compound, space group, system, theory, remark, result
Y3FePb4O12, Pnma, "O migration by the vacancy mechanism, path: the easiest", ML-r2SCAN+U on a learned potential's paths, -, E_mig 0.73 eV
non-crystalline Al16.4Sc13Si8.8O61.8, -, -, ML-DFT-r2SCAN, a learned potential made the glass, per-atom formation energy -3.26 eV/atom
Ba3BiSnO4, P4mm, (001) surface, ML-DFT-r2SCAN, -, γ_surf 0.41 J m-2
Li7Cu7Mo2O19, Cmcm, -, ML-r2SCAN+U, -, electron band mass 2.53 m_e
Mg2FeNb2O8, "C2/c, No. 15", -, ML-r2SCAN+U+rVV10, -, predicted band gap 2.15 eV
CuGaMoO5, "P21/c, No. 14", -, ML-DFT-HSE06, -, electronic contribution to the dielectric constant 4.70
K2Ba2ZrSb2Te2, "P21/c, No. 14", "Sb–K antisite pair, charge: 0", ML-DFT-r2SCAN, -, total energy change on exchanging the positions of two nearby atoms 2.56 eV
Li2AgIn2AlTe6, "I-42d, No. 122", "vacancy on the Al sublattice, in the growth regime where the defect forms most readily", ML-r2SCAN+rVV10 with HSE06 band edges, further charges may be stable, defect formation energy E^f for a mid-gap Fermi level 1.68 eV